Machine-learning estimates, not calculations

According to ML-predicted r2SCAN+rVV10, Ia-3 Y2O3(110) on Pm-3m SrMnO3(110) has an interface separation energy of 1.44 J/m^2.

According to ML-predicted r2SCAN+rVV10, Pm-3m scandium trialuminide (110) covered by Pm-3n trimolybdenum silicide (110) has an interface separation energy of 4.53 J/m^2.

At the ML-predicted r2SCAN+rVV10 level, Fm-3m lead selenide (100) covered by Cmcm CaPtO3 (011) shows an interface separation energy of 1.3 J/m^2.

At the ML-predicted r2SCAN+rVV10 level, P-62m TaN(10-10) on Ima2 Ca2Al2O5(010) (remark: this method failed a lab check: work of separation) shows an interface separation energy of 2.83 J/m^2.

According to ML-predicted r2SCAN+rVV10, P4/mmm iron platinum (001) covered by I4_1md tantalum phosphide (001) has an interface separation energy of 4.84 J/m^2.

At the ML-predicted r2SCAN+rVV10 level, Pm-3m VTc (110) covered by C2/m CuAl (11-2) shows an interface separation energy of 4.09 J/m^2.

At the ML-predicted r2SCAN+rVV10 level, Fm-3m strontium chloride (110) covered by P6_3/mmc CaIn2P2 (0001) shows an interface separation energy of 0.61 J/m^2.

At the ML-predicted r2SCAN+rVV10 level, dimolybdenum carbide (111) (ζ-Fe2N type) with a cerium (111) overlayer (remark: this method has passed no lab check, and failed one on pairs that react) shows a work of interfacial separation per unit area of 3.62 J/m^2.

At the ML-predicted r2SCAN+rVV10 level, P6_3/m Ti3Se4 (11-20) covered by Pm-3n trimolybdenum silicide (100) shows an interface separation energy of 1.87 J/m^2.

At the ML-predicted r2SCAN+rVV10 level, Fm-3m sodium chloride (100) covered by Ibam Ti6Ge5 (010) (remark: this method failed a lab check: work of separation) shows an interface separation energy of 0.5 J/m^2.

According to ML-predicted r2SCAN+rVV10, 4H silicon carbide (10-10) covered by Pm-3m YbHg (111) (remark: this method failed a lab check: work of separation) has an interface separation energy of 2.4 J/m^2.

According to ML-predicted r2SCAN+rVV10, P6_422 tantalum disilicide (0001) covered by I4_1md niobium phosphide (001) has an interface separation energy of 4.8 J/m^2.